Estimates, from a fitted model

compound | ML-estimated volume per atom [Å³]
TaSb$_3$ = 23.6
AgK$_2$Hg$_6$Fe$_5$O$_{15}$ = 14.92
CsGaO2 = 18.28
GeS$_2$Se$_2$Sr$_2$ = 26.8
PrSb3Pb2O8 (space group Pn-3m) = 17.74
As$_2$Se$_3$Ca$_{15}$O$_{15}$ = 16.24
Zr2BOs2Pt3 = 14.90
Sr$_2$La$_3$Ga = 39.2
Ca$_4$TiAs$_4$ = 25.4
AgTiF$_7$ = 13.79
Ho$_4$CuAg (space group F$\bar{4}$3m, No. 216) = 25.3
Ce$_5$In$_{3.84}$Cd$_{0.16}$Pt$_2$ = 26.8
NaLaAs$_2$H$_4$CO$_7$ = 12.41
MnH6C2SeBr3 = 16.37
Ca2AlSrF9 = 13.33
KTe3PS12 = 27.1
NaLiSiO$_3$ (space group P1, No. 1) = 11.17
Ba$_4$Al$_{0.4}$Eu$_{0.6}$SbO$_8$ = 16.78
Tl$_3$CoBr$_5$ = 31.6
DyCo2GeC2 = 12.50
KO$_7$Se$_2$Ta = 15.62
Na2Tl4S3 = 26.5
B$_7$CrGd$_3$ = 11.91
ZrH$_7$CCl$_4$F$_5$ = 14.63
TiAl$_{0.08}$Fe$_{1.92}$O$_5$ = 10.94
SrLu$_2$NiO$_5$ = 12.63
YMoN$_3$ = 13.83
Ba2ZnSO6 = 14.24
Cs3MnCO8 = 19.19
LiTa$_{0.63}$Sb$_{0.37}$SnO$_5$ = 11.28
Nb$_2$SeCl$_{14}$ = 27.5
CsTa3S4Br2 = 24.2